Neural-network predictions for possibly hypothetical materials (not first-principles results).

Calculations on Zn5PdNi4 (P4/mmm) with ML-DFT-r2SCAN yield a rms Fermi velocity of 7.45 ×10⁵ m/s.
Calculations on AlRuY2C (P4/mmm, tetragonal) with ML-DFT-r2SCAN yield a rms Fermi velocity of 5.24 ×10⁵ m/s.
Calculations on Ti2Ga3SiNiMo (P4mm, tetragonal) with ML-DFT-r2SCAN yield a rms Fermi velocity of 3.22 ×10⁵ m/s.
Calculations on Cu2Ba3Ge4 (C2/m, monoclinic) with ML-r²SCAN+rVV10 yield a rms Fermi velocity of 3.47 ×10⁵ m/s.
With ML-DFT-r2SCAN, we obtain for ZnFe6Co3Bi2B2Ru5 (P3m1, trigonal) a rms Fermi velocity of 2.78 ×10⁵ m/s.
With ML-DFT-r2SCAN, we obtain for Hf6Si2Ag6Ge3AsPt6 (I4/mmm, tetragonal) a rms Fermi velocity of 4.97 ×10⁵ m/s.
With ML-DFT-r2SCAN, we obtain for AlRh2YCa (I-4m2, tetragonal) a rms Fermi velocity of 5.00 ×10⁵ m/s.
With ML-DFT-r2SCAN, we obtain for Cu3ZnPt4Sr2 (P-4m2, tetragonal) a rms Fermi velocity of 6.10 ×10⁵ m/s.